Please note that all values here are machine-learned estimates of the indicated method's results, not actual calculations or measurements. Some random noise has been added.

For the Ca_Ti–Ru_Ti pair in anatase TiO2 (No. 141), the pairing energy (energy released on pairing) for neutral pair from neutral constituents expected from surrogate HSE06 hybrid DFT is 0.3 eV.
The surrogate HSE06 hybrid DFT data give the binding energy (positive if they attract) (between neutral defects) for interstitial Nb next to interstitial Zr in zinc-blende ZnSe (F-43m) as 2.2 eV.
This section concerns a Nb interstitial next to a Zn interstitial in hexagonal lanthanum sesquioxide (P-3m1), whose E_bind (> 0 is attractive) for neutral pair from neutral constituents in surrogate HSE06 hybrid DFT is about 1.3 eV.
The surrogate HSE06 hybrid DFT number for the association energy for neutral defects (> 0 is attractive) of S on O's site next to interstitial Pd in alpha-quartz GeO2 (P3121) is about -0.2 eV.
If surrogate HSE06 hybrid DFT is used for the Cr-vacancy pair (Cr$_{\mathrm{i}}$–V$_{\mathrm{In}}$) in CuAu-type In$_{0.5}$Ga$_{0.5}$As (atomically ordered alloy), the resulting binding energy (positive if they attract) (between neutral defects) is about 3.6 eV.
For the binding energy (positive if they attract) (between neutral defects) for the Mg_{B}–Na_{i} center in zinc-blende boron arsenide, the surrogate HSE06 hybrid DFT value is 2.6 eV.
